Rough figures, taken from calculations and perturbed at random.

With the approximate r2SCAN meta-GGA functional, the solute-vacancy binding energy (positive if they attract) for vanadium migration by the vacancy mechanism in W (Im-3m, bcc, on W's site, paired with a vacancy of W) works out to 0.0 eV.
The transition level above valence band (0/-1) for a defect pair of a K interstitial defect and a substitutional C impurity at the Si site in low quartz (SiO2) (remark: the host may rearrange around C_Si–K_i(-1)), according to approximate r2SCAN meta-GGA, is about 4.8 eV.
If approximate r2SCAN+rVV10 with HSE06 band edges is used for an Al2O3(100) (C2/m)/BeTe(110) (F-43m) stack, the resulting conduction offset (film less substrate) is about 0.61 eV.
Entry for Be incorporated on Ga or In sites at the In0.25Ga0.75As/GaAs(001) heterojunction interface (incorporated dose: 1.56x10^14 at/cm2): approximate HSE06 hybrid DFT segregation energy (from the interior of In0.25Ga0.75As) = about 0.01 eV.
The value we adopt for the approximate r2SCAN (VASP, unrelaxed, k points: 4, spin orbit: False) shift of the electron barrier of a substitutional indium impurity at the amorphous-Co0.50Si0.50-on-Si contact (sample 1, atomic plane 1, Si site 2, first shell of 3 Co and 4 Si) is 0.0 eV.
Approximate HSE06 + SOC puts the electron barrier from the first layer into the second for the AlAs1−xSbx (x = 0.25)–In0.125Al0.875As0.375Sb0.625 heterointerface grown on In0.5Al0.5As(001) at 0.08 eV.
The metastable transition level above valence band (-1/-2) that approximate HSE06 hybrid DFT assigns to a defect pair of a substitutional Al impurity at the Hf site and a substitutional Al impurity at the Hf site in ordered Hf0.5Zr0.5O2 (#7, alloy in an ordered configuration) is about 0.80 eV.
